{"formula": "Fm-3m CoSi2(111) on P63mc InN(10-10)", "xc": "ML-r2SCAN+rVV10", "remark": "this method failed a lab check", "work of separation [J/m²]": 2.50}
{"formula": "NaAlF4(010) (Cmcm)/Ca3Ti2O7(100) (Cmc2_1)", "xc": "ML-r2SCAN+rVV10", "remark": "this method failed a lab check", "work of separation [J/m²]": 0.68}
{"formula": "CoGa(110) (Pm-3m)/Nb3Se4(10-10) (P6_3/m)", "xc": "ML-r2SCAN+rVV10", "remark": "this method failed a lab check", "work of separation [J/m²]": 1.61}
{"formula": "PtSi(100) (Pnma)/GdTaO4(001) (P2/c)", "xc": "ML-r2SCAN+rVV10", "remark": "this method failed a lab check", "work of separation [J/m²]": 1.29}
{"formula": "Na(110) (Im-3m)/Cu15Si4(110) (I-43d)", "xc": "ML-r2SCAN+rVV10", "remark": "this method failed a lab check", "work of separation [J/m²]": 1.43}
{"formula": "TiAlN2(001) (P4/mmm) [rock salt (100)]/GeSb2Te4(0001) (R-3m)", "xc": "ML-r2SCAN+rVV10", "remark": "this method failed a lab check", "work of separation [J/m²]": 1.00}
{"formula": "YPt2(111) (Fd-3m)/GeTe(110) (Fm-3m)", "xc": "ML-r2SCAN+rVV10", "remark": "this method failed a lab check", "work of separation [J/m²]": 2.22}
{"formula": "Tl2BeF4(001) (Pnma)/CeO2(111) (Fm-3m)", "xc": "ML-r2SCAN+rVV10", "remark": "this method failed a lab check", "work of separation [J/m²]": 0.54}
{"formula": "Sr3Sn2O7(100) (Cmcm)/Ti3InN(100) (Pm-3m)", "xc": "ML-r2SCAN+rVV10", "remark": "this method failed a lab check", "work of separation [J/m²]": 2.40}
{"formula": "YAg(111) (Pm-3m)/Ga2O3(100) (C2/m)", "xc": "ML-r2SCAN+rVV10", "remark": "this method failed a lab check", "work of separation [J/m²]": 2.13}
{"formula": "NaMgF3(010) (Pnma)/4H SiC(10-10)", "xc": "ML-r2SCAN+rVV10", "remark": "this method failed a lab check", "work of separation [J/m²]": 1.22}
{"formula": "LaPt2(100) (Fd-3m)/CuInSe2(103) (I-42d)", "xc": "ML-r2SCAN+rVV10", "remark": "this method failed a lab check", "work of separation [J/m²]": 2.11}
{"formula": "WP2(010) (Cmc2_1)/Ge(111) (Fd-3m), lattice match 3", "xc": "ML-r2SCAN+rVV10", "remark": "this method failed a lab check", "work of separation [J/m²]": 1.55}
{"formula": "B4C(010) (Cm)/Cu3NbS4(110) (P-43m)", "xc": "ML-r2SCAN+rVV10", "remark": "this method failed a lab check", "work of separation [J/m²]": 2.01}
{"formula": "Fm-3m Al(110) on Fd-3m SrPd2(100)", "xc": "ML-r2SCAN+rVV10", "remark": "this method failed a lab check", "work of separation [J/m²]": 2.88}
{"formula": "Mg2Ge(111) (Fm-3m)/CaZn2P2(0001) (P-3m1)", "xc": "ML-r2SCAN+rVV10", "remark": "this method failed a lab check", "work of separation [J/m²]": 0.94}
{"formula": "Ti3InN(100) (Pm-3m)/MgAu(111) (Pm-3m)", "xc": "ML-r2SCAN+rVV10", "remark": "this method failed a lab check", "work of separation [J/m²]": 2.45}
{"formula": "Ag(111) (Fm-3m)/CaMoO4(101) (I4_1/a)", "xc": "ML-r2SCAN+rVV10", "remark": "this method failed a lab check", "work of separation [J/m²]": 0.51}
{"formula": "PrSF(001) (P4/nmm)/CdTe(110) (F-43m)", "xc": "ML-r2SCAN+rVV10", "remark": "this method failed a lab check", "work of separation [J/m²]": 0.30}
{"formula": "BaO(100) (Fm-3m)/Y2SiO5(11-1) (C2/c)", "xc": "ML-r2SCAN+rVV10", "remark": "this method failed a lab check", "work of separation [J/m²]": 1.09}
{"formula": "P4/mmm MnPt(101) on Fm-3m Cu(111)", "xc": "ML-r2SCAN+rVV10", "remark": "this method failed a lab check", "work of separation [J/m²]": 3.50}
{"formula": "P3121 GeO2(10-10) on Pnma Sr3GeO(100)", "xc": "ML-r2SCAN+rVV10", "remark": "this method failed a lab check", "work of separation [J/m²]": 2.79}
{"formula": "FeAl6(100) (Cmcm)/SrMoO4(101) (I4_1/a)", "xc": "ML-r2SCAN+rVV10", "remark": "this method failed a lab check", "work of separation [J/m²]": 0.96}
{"formula": "R-3m NaInS2(10-14) on Pnma YAlO3(100)", "xc": "ML-r2SCAN+rVV10", "remark": "this method failed a lab check", "work of separation [J/m²]": 0.86}